Estimated by a model fitted to DFT

Q: What does ML-estimated r2SCAN+rVV10 give for AuCu3-type TmIn3(111)/cubic LuPd(111)?
A: The work per unit area to separate the interface into two free surfaces is 2.34 J m-2.

Task: estimate the ML-estimated r2SCAN+rVV10 result for Ca(001) on Al2O3(100) (β-gallia structure) (remark: this method failed a lab check: a work of adhesion's change between two substrates).
Answer: reversible work per unit area to separate the interface into two free surfaces 0.44 J m-2

Q: What does ML-estimated r2SCAN+rVV10 give for Cmcm NbB(001) on I4/mmm VNi3(112)?
A: The work per unit area to separate the interface into two free surfaces is 4.93 J m-2.

Q: What does ML-estimated r2SCAN+rVV10 give for tetragonal Ni2B(101)/tetragonal TiAl(101)?
A: The work per unit area to separate the interface into two free surfaces is 4.51 J m-2.

Task: estimate the ML-estimated r2SCAN+rVV10 result for tetragonal BaNb4O6(100)/half-Heusler VFeSb(100) (remark: this method failed a lab check: work of separation).
Answer: work per unit area to separate the interface into two free surfaces 2.76 J m-2

Q: What does ML-estimated r2SCAN+rVV10 give for rock-salt InTe(100)/orthorhombic BiF3(010) (remark: this method failed a lab check: work of separation)?
A: The work per unit area to separate the interface into two free surfaces is 0.41 J m-2.

Task: estimate the ML-estimated r2SCAN+rVV10 result for orthorhombic ZrSi(010)/PuBr3-type DyCl3(001) (remark: this method failed a lab check: work of separation).
Answer: work per unit area to separate the interface into two free surfaces 0.32 J m-2

Task: estimate the ML-estimated r2SCAN+rVV10 result for P-3m1 Ag2F(10-10) on Fm-3m HfN(100).
Answer: work per unit area to separate the interface into two free surfaces 2.74 J m-2

Task: estimate the ML-estimated r2SCAN+rVV10 result for I4/mcm TiSb2(112) on P-62m Pd2Ge(11-21).
Answer: work per unit area to separate the interface into two free surfaces 2.01 J m-2

Q: What does ML-estimated r2SCAN+rVV10 give for δ-NbN(100)/rhombohedral GeSb2Te4(0001) (remark: this method failed a lab check: work of separation)?
A: The work per unit area to separate the interface into two free surfaces is 0.8 J m-2.

Task: estimate the ML-estimated r2SCAN+rVV10 result for C15 NdMg2(111)/hexagonal Ho(0001).
Answer: work per unit area to separate the interface into two free surfaces 2.42 J m-2

Q: What does ML-estimated r2SCAN+rVV10 give for the interface between Ca(111) and HfO2(110) (polar orthorhombic hafnia structure) (remark: this method failed a lab check: a work of adhesion's change between two substrates)?
A: The reversible work per unit area to separate the interface into two free surfaces is 1.7 J m-2.

Task: estimate the ML-estimated r2SCAN+rVV10 result for hcp Er(10-10)/orthorhombic TlF(100) (remark: this method failed a lab check: work of separation).
Answer: work per unit area to separate the interface into two free surfaces 1.27 J m-2

Task: estimate the ML-estimated r2SCAN+rVV10 result for P63/mmc Zr(10-11) on P42/mnm TiO2(100) (remark: this method failed a lab check: work of separation).
Answer: work per unit area to separate the interface into two free surfaces 3.01 J m-2

Q: What does ML-estimated r2SCAN+rVV10 give for trigonal Ag2F(01-11)/tetragonal PbF4(001) (remark: this method failed a lab check: work of separation)?
A: The work per unit area to separate the interface into two free surfaces is 1.1 J m-2.

Task: estimate the ML-estimated r2SCAN+rVV10 result for orthorhombic Ca2Sn(100)/trigonal CaMg2N2(10-11).
Answer: work per unit area to separate the interface into two free surfaces 0.84 J m-2